Machine-learning estimates, not calculations

| Compound | Method | Remark | Work per unit area to separate the interface into two free surfaces [J/m²] |
|---|---|---|---|
| CoGa(111) [Pm-3m]/PaIr3(100) [Pm-3m] junction | ML-estimated r²SCAN+rVV10 | - | 4.39 |
| niobium pentoxide (100) [C2/c]/potassium zinc fluoride (110) [Pm-3m] junction | ML-estimated r²SCAN+rVV10 | - | 0.88 |
| holmium monosulfide (100) [Fm-3m]/Pd20Te7(01-12) [R-3] junction | ML-estimated r²SCAN+rVV10 | - | 1.88 |
| 4H silicon carbide (10-10)/Li2PdO2(011) [Immm] junction | ML-estimated r²SCAN+rVV10 | - | 1.97 |
| Bi4Se3(0001) [R-3m]/Sr3P4(010) [Fdd2] junction | ML-estimated r²SCAN+rVV10 | this method failed a lab check: work of separation | 0.51 |
| F-43m GaAs(111)B on Fd-3m Ge(111) | ML-estimated r²SCAN+rVV10 | - | 1.62 |
| InGaO3(10-12) [P63/mmc]/Ba2HfS4(001) [I4/mmm] junction | ML-estimated r²SCAN+rVV10 | - | 0.72 |
| dinickel silicide (100) [Pnma]/hafnium oxide (100) [Pca21] junction | ML-estimated r²SCAN+rVV10 | this method failed a lab check: work of separation | 1.71 |
| Fm-3m NiSi2(111) on Ccce AuSn4(001) | ML-estimated r²SCAN+rVV10 | - | 1.43 |
| gallium borate (10-11) [R-3c]/barium nickelate (11-20) [P63/mmc] junction | ML-estimated r²SCAN+rVV10 | - | 1.12 |
| Pm(0001) [P63/mmc]/Ir3Si(001) [I4/mcm] junction | ML-estimated r²SCAN+rVV10 | - | 4.46 |
| Cmce Ga(111) on F-43m GaAs(100) | ML-estimated r²SCAN+rVV10 | this method failed a lab check: work of separation | 1.3 |